Estimated by a model fitted to DFT

ML-predicted HSE06 run on CaF2 (Fm-3m), Al on Ca's site next to Ba on Ca's site (remark: shallow levels aren't counted) finished: distance of the +1/-1 level below the conduction band = 0.91 eV
ML-HSE06 run on zinc-blende InP (F-43m), Mn at an In site paired with a F_i interstitial (remark: shallow levels aren't counted) finished: transition level for +1/0 relative to the VBM = 0.28 eV